Estimated by a model fitted to DFT

When LaCd (111) [Pm-3m] grown on Pt3Si (110) [C2/m] is calculated with ML-r²SCAN+rVV10, the ideal work of separation is 3.28 J m-2.

We ran ML-r²SCAN+rVV10 on nickel monoaluminide (110) [Pm-3m] grown on silver indium selenide (110) [I-42d] (remark: this method failed a lab check: work of separation) and found that its ideal work of separation is 1.16 J m-2.

When Fm-3m Pb(111) on Pmmm KAuO2(001) is calculated with ML-r²SCAN+rVV10 (remark: this method failed a lab check: work of separation), the ideal work of separation is 0.26 J m-2.

We ran ML-r²SCAN+rVV10 on P6/mmm AlB2(0001) on Pm-3m RuAl(100) and found that its ideal work of separation is 6.58 J m-2.

We ran ML-r²SCAN+rVV10 on calcium stannate (10-14) [R-3] grown on silicon (100) [Fd-3m] and found that its ideal work of separation is 1.77 J m-2.

We ran ML-r²SCAN+rVV10 on trivanadium silicide (100) [Pm-3n] grown on Te2SO7 (110) [Pmn21] (remark: this method failed a lab check: work of separation) and found that its ideal work of separation is 2.37 J m-2.

We ran ML-r²SCAN+rVV10 on I4/mmm Sr3Ti2O7(001) on I41/a CaZnF4(001) and found that its ideal work of separation is 0.97 J m-2.

We ran ML-r²SCAN+rVV10 on P6/mmm ThNi2(0001) on Pm-3m NbO(100) and found that its ideal work of separation is 4.19 J m-2.

When zirconium monotelluride (10-10) [P-6m2] grown on BiGaO3 (001) [Pcca] is calculated with ML-r²SCAN+rVV10 (remark: this method failed a lab check: work of separation), the ideal work of separation is 0.29 J m-2.

We ran ML-r²SCAN+rVV10 on Fm-3m TiN(100) on P42/ncm AuI(001) (remark: this method failed a lab check: work of separation) and found that its ideal work of separation is 0.5 J m-2.

When hafnium digermanide (010) [Cmcm] grown on hafnium monosilicide (110) [Pnma] is calculated with ML-r²SCAN+rVV10, the ideal work of separation is 2.59 J m-2.

We ran ML-r²SCAN+rVV10 on ditantalum nitride (11-2-1) [P-31m] grown on barium peroxide (110) [I4/mmm] (remark: this method failed a lab check: work of separation) and found that its ideal work of separation is 2.44 J m-2.